Estimated by a model fitted to DFT

ML-predicted r2SCAN+rVV10 predicts that hexagonal MoN (11-20) deposited on M'-type GdTaO<sub>4</sub> (001) (remark: this method failed a lab check: work of separation) has a work of separation W<sub>sep</sub> of 2.66 J m⁻². ML-predicted r2SCAN+rVV10 gives hexagonal Co (10-10) deposited on orthorhombic Zr<sub>2</sub>Se (110) a work of separation W<sub>sep</sub> of 3.82 J m⁻². ML-predicted r2SCAN+rVV10 gives cubic YB<sub>12</sub> (110) deposited on bixbyite Tm<sub>2</sub>O<sub>3</sub> (110) (remark: this method failed a lab check: work of separation) a work of separation W<sub>sep</sub> of 2.69 J m⁻². ML-predicted r2SCAN+rVV10 gives P6/mmm YSi2(10-10) on P-4m2 Si3Ge(110) [diamond structure (100)] (remark: this method failed a lab check: work of separation) a work of separation W<sub>sep</sub> of 2.44 J m⁻².